Values estimated by a neural network (not calculations)

- Ba0.5Pb0.5SnO3/PbTiO3 on Y0.5Bi0.5Al0.25Sc0.75O3(001): an ML model of a dielectric-dependent hybrid+SOC (remark: this method failed a lab check) conduction band discontinuity ΔEc (positive if higher in the second layer) 0.18 eV
- junction between Pb0.5Ca0.5GeO3 and Ca0.5Ba0.5SnO3 on a (001) SrTiO3 substrate: an ML model of a dielectric-dependent hybrid+SOC (remark: this method failed a lab check) conduction band discontinuity ΔEc (positive if higher in the second layer) 1.28 eV
- junction between β-AlGaO3 and β-Al0.25In0.25Ga1.5O3 on a (010) β-Al0.25In0.25Ga1.5O3 substrate: an ML model of a dielectric-dependent hybrid+SOC (remark: this method failed a lab check) conduction band discontinuity ΔEc (positive if higher in the second layer) -1.04 eV
- NaNbO3/Sr0.5Pb0.5Sn0.75Ge0.25O3 on YScO3(001): an ML model of a dielectric-dependent hybrid+SOC (remark: this method failed a lab check) conduction band discontinuity ΔEc (positive if higher in the second layer) 0.31 eV
- BiScO3/La0.5Y0.5Al0.25Lu0.75O3 on NaSbO3(001): an ML model of a dielectric-dependent hybrid+SOC (remark: this method failed a lab check) conduction band discontinuity ΔEc (positive if higher in the second layer) 2.48 eV
- junction between β-Ga1.25Al0.75O3 and β-Ga0.5Al1.5O3 on a (−201) β-Al0.25Ga1.75O3 substrate: an ML model of a dielectric-dependent hybrid+SOC (remark: this method failed a lab check) conduction band discontinuity ΔEc (positive if higher in the second layer) 0.64 eV
- junction between LaScO3 and SrHfO3 on a (001) Ca0.5Pb0.5Zr0.5Sn0.5O3 substrate: an ML model of a dielectric-dependent hybrid+SOC (remark: this method failed a lab check) conduction band discontinuity ΔEc (positive if higher in the second layer) -0.37 eV
- β-In0.25Ga1.75O3/β-AlIn0.25Ga0.75O3 on β-Ga2O3(−201): an ML model of a dielectric-dependent hybrid+SOC (remark: this method failed a lab check) conduction band discontinuity ΔEc (positive if higher in the second layer) 0.66 eV
- junction between β-Ga2O3 and β-Ga1.75Al0.25O3 on a (010) β-In0.25Ga1.75O3 substrate: an ML model of a dielectric-dependent hybrid+SOC (remark: this method failed a lab check) conduction band discontinuity ΔEc (positive if higher in the second layer) 0.22 eV
- Sr0.5Pb0.5Hf0.5Ti0.5O3/K0.5Ag0.5Nb0.25Sb0.75O3 on KNbO3(001): an ML model of a dielectric-dependent hybrid+SOC (remark: this method failed a lab check) conduction band discontinuity ΔEc (positive if higher in the second layer) -1.76 eV
- junction between Ca0.5Pb0.5Zr0.25Ti0.75O3 and AgNbO3 on a (001) SrGeO3 substrate: an ML model of a dielectric-dependent hybrid+SOC (remark: this method failed a lab check) conduction band discontinuity ΔEc (positive if higher in the second layer) -0.80 eV
- junction between KNb0.75Ta0.25O3 and Ba0.5Sr0.5Sn0.5Ti0.5O3 on a (001) BaTiO3 substrate: an ML model of a dielectric-dependent hybrid+SOC (remark: this method failed a lab check) conduction band discontinuity ΔEc (positive if higher in the second layer) 1.83 eV
- junction between K0.5Na0.5Ta0.75Nb0.25O3 and CaGe0.25Ti0.75O3 on a (001) PrScO3 substrate: an ML model of a dielectric-dependent hybrid+SOC (remark: this method failed a lab check) conduction band discontinuity ΔEc (positive if higher in the second layer) 0.28 eV
- junction between β-Ga2O3 and β-Ga0.5Al1.5O3 on a (−201) β-Al1.5Ga0.5O3 substrate: an ML model of a dielectric-dependent hybrid+SOC (remark: this method failed a lab check) conduction band discontinuity ΔEc (positive if higher in the second layer) 1.34 eV
- PbSnO3/AgNbO3 on SrTiO3(001): an ML model of a dielectric-dependent hybrid+SOC (remark: this method failed a lab check) conduction band discontinuity ΔEc (positive if higher in the second layer) -0.74 eV
- LaInO3/Ba0.5Sr0.5TiO3 on YInO3(001): an ML model of a dielectric-dependent hybrid+SOC (remark: this method failed a lab check) conduction band discontinuity ΔEc (positive if higher in the second layer) -1.54 eV
- Ba0.5Sr0.5Sn0.5Ge0.5O3/KNbO3 on La0.5Bi0.5InO3(001): an ML model of a dielectric-dependent hybrid+SOC (remark: this method failed a lab check) conduction band discontinuity ΔEc (positive if higher in the second layer) 0.55 eV
- junction between YLuO3 and CaHfO3 on a (001) NdScO3 substrate: an ML model of a dielectric-dependent hybrid+SOC (remark: this method failed a lab check) conduction band discontinuity ΔEc (positive if higher in the second layer) -0.63 eV
- junction between β-Al0.25In0.25Ga1.5O3 and β-Al1.5In0.25Ga0.25O3 on a (−201) β-Al1.25In0.25Ga0.5O3 substrate: an ML model of a dielectric-dependent hybrid+SOC (remark: this method failed a lab check) conduction band discontinuity ΔEc (positive if higher in the second layer) 0.91 eV
- junction between β-AlGa0.5In0.5O3 and β-Al0.5In0.25Ga1.25O3 on a (010) β-Ga2O3 substrate: an ML model of a dielectric-dependent hybrid+SOC (remark: this method failed a lab check) conduction band discontinuity ΔEc (positive if higher in the second layer) 0.19 eV
- junction between PbHfO3 and BaTiO3 on a (001) Ba0.5Pb0.5HfO3 substrate: an ML model of a dielectric-dependent hybrid+SOC (remark: this method failed a lab check) conduction band discontinuity ΔEc (positive if higher in the second layer) -0.89 eV
- PbZrO3/Ba0.5Sr0.5ZrO3 on PrScO3(001): an ML model of a dielectric-dependent hybrid+SOC (remark: this method failed a lab check) conduction band discontinuity ΔEc (positive if higher in the second layer) 0.89 eV
- PbZr0.75Hf0.25O3/LaScO3 on PbSnO3(001): an ML model of a dielectric-dependent hybrid+SOC (remark: this method failed a lab check) conduction band discontinuity ΔEc (positive if higher in the second layer) 1.96 eV
- SrTiO3/NaTaO3 on CaHfO3(001): an ML model of a dielectric-dependent hybrid+SOC (remark: this method failed a lab check) conduction band discontinuity ΔEc (positive if higher in the second layer) 0.29 eV
- junction between LaScO3 and KSb0.5Ta0.5O3 on a (001) AgNbO3 substrate: an ML model of a dielectric-dependent hybrid+SOC (remark: this method failed a lab check) conduction band discontinuity ΔEc (positive if higher in the second layer) -1.46 eV
- junction between YIn0.25Sc0.75O3 and SrHf0.75Zr0.25O3 on a (001) BiInO3 substrate: an ML model of a dielectric-dependent hybrid+SOC (remark: this method failed a lab check) conduction band discontinuity ΔEc (positive if higher in the second layer) -0.59 eV
- junction between β-Ga1.75Al0.25O3 and β-Al1.25In0.25Ga0.5O3 on a (−201) β-Al1.5Ga0.5O3 substrate: an ML model of a dielectric-dependent hybrid+SOC (remark: this method failed a lab check) conduction band discontinuity ΔEc (positive if higher in the second layer) 0.56 eV
- junction between KTaO3 and NaSb0.5Ta0.5O3 on a (001) SrTiO3 substrate: an ML model of a dielectric-dependent hybrid+SOC (remark: this method failed a lab check) conduction band discontinuity ΔEc (positive if higher in the second layer) 1.13 eV
- junction between β-AlGa0.5In0.5O3 and β-Ga0.5Al1.5O3 on a (010) β-Ga2O3 substrate: an ML model of a dielectric-dependent hybrid+SOC (remark: this method failed a lab check) conduction band discontinuity ΔEc (positive if higher in the second layer) 1.44 eV
- junction between β-Ga1.75In0.25O3 and β-In0.5Al1.5O3 on a (001) β-In0.25Ga1.75O3 substrate: an ML model of a dielectric-dependent hybrid+SOC (remark: this method failed a lab check) conduction band discontinuity ΔEc (positive if higher in the second layer) 0.94 eV
- Sr0.5Pb0.5Hf0.25Ti0.75O3/KTa0.25Sb0.75O3 on PbZr0.5Ti0.5O3(001): an ML model of a dielectric-dependent hybrid+SOC (remark: this method failed a lab check) conduction band discontinuity ΔEc (positive if higher in the second layer) -1.38 eV
- junction between PbTiO3 and CaZrO3 on a (001) Ba0.5Sr0.5ZrO3 substrate: an ML model of a dielectric-dependent hybrid+SOC (remark: this method failed a lab check) conduction band discontinuity ΔEc (positive if higher in the second layer) 2.25 eV